# Machine-learning estimates for real and hypothetical materials (not first-principles results)

With ML-DFT (r2SCAN), we obtain for ZnTi9La6O28 (P21/m, monoclinic) an electron effective mass including polaronic renormalisation of 6.2 mₑ. Calculations on BaNa6O4 (P42/nmc, tetragonal) (at T = 300 K) with ML-DFT (r2SCAN) yield a phonon frequency below which 90% of the heat is carried of 189 1/cm. Calculations on the (20-1) surface of Cu8Bi8TeS3O12 (C2) (from the bulk band edges) with ML-DFT (r2SCAN) yield a conduction band minimum below the vacuum level of 3.59 eV. Calculations on Bi2Fe3Zn5N5O5 (Pmc21, orthorhombic) with ML-DFT (r2SCAN) yield a highest phonon frequency ω_max of 782 1/cm. Calculations on Sr2CuP2O8 (C2/m, monoclinic) (at T = 300 K) with ML-DFT (r2SCAN) yield a lattice thermal conductivity including grain-boundary scattering (100 nm grains) of 2.35 W/m-K. With ML-r²SCAN+rVV10, we obtain for La2RbKS4 (P-6m2, hexagonal) an energy offset between the first and second valence bands of 0.000 eV. With ML-DFT (r2SCAN), we obtain for Co5Ag18Sn6P3Pd (P3m1) a ρ_0λ along the best axis of 18.6 ×10⁻¹⁶ Ω m². With ML-DFT (r2SCAN), we obtain for SnCo5Ca2Si2 (P4/mbm, tetragonal) a binding energy per atom relative to free atoms (SOC included) of 4.20 eV/atom. Calculations on PaPuRa4S12 (Pmm2, orthorhombic) with ML-r²SCAN+rVV10 yield an elastic stiffness C44 of 20.9 GPa. Calculations on Re8Ti3Zr21C6N42 (Cmc21, orthorhombic) with ML-DFT (r2SCAN) yield a V/N of 11.8 Å3/atom. With ML-r²SCAN+rVV10 with HSE06 band edges, we obtain for an I-for-Te substitution in AcCsTe2 (R-3m, rhombohedral) (remark: further charges may be stable) an E_CBM - E(1+/0) of 0.04 eV. With ML-DFT (r2SCAN), we obtain for In4GaZn4 (P2/m) a bare conduction-electron plasma energy E_p of 8.40 eV. With ML-DFT (r2SCAN), we obtain for CuEr3GeS7 (P63, hexagonal) a highest e_31,f under substrate clamping of 1.70 C/m2. With ML-r²SCAN+rVV10, we obtain for C16H14FNO4 (P21) a density of states effective mass of holes of 10.7 mₑ. Calculations on Au2NbZn (P4/mmm, tetragonal) with ML-DFT (r2SCAN) yield an elastic stiffness C12 of 122 GPa. With ML-DFT (r2SCAN), we obtain for In2PdRh3La2 (P3m1, trigonal) an ε″ (interband, 1.25 eV) of 23.3. With ML-DFT (r2SCAN), we obtain for RhMnNd2O8 (Cmmm, orthorhombic) a lowest plasma frequency ω_p of 0.90 eV. With ML-DFT (r2SCAN), we obtain for VCoHf (F-43m, cubic) a vib. free energy (100 K) of 28.5 meV atom⁻¹. With ML-DFT (r2SCAN), we obtain for La2Pd3Sn (Fmmm) a ΔE_f with SOC of -0.86 eV/atom. Calculations on GaIr3B4 (P63/m) with ML-DFT (r2SCAN) yield a reflectivity (633 nm) of 48.5 %. With ML-DFT (r2SCAN), we obtain for HgAg2F4 (I4/mmm, tetragonal) a valence-band Fröhlich constant of 9.5. With ML-rev-vdW-DF2, we obtain for LaICl2 (C2/m) a net magnetization of 0.000 μB per atom. With ML-DFT (r2SCAN), we obtain for NdZr2Au (P4/mmm) an ε″ (interband, 5 eV) of 7.16. Calculations on the MgS1−xTex (x = 0.5625)/Hg0.1875Mg0.8125S0.4375Te0.5625 heterojunction on GaSb(001) with ML-HSE06+SOC yield an estimated band gap E_g of the first layer of 2.85 eV.